Q: What does ML-r²SCAN+U give for Cs2Mn7Fe4O22H2 (space group #8)?
A: The estimated Eg is 1.1 eV.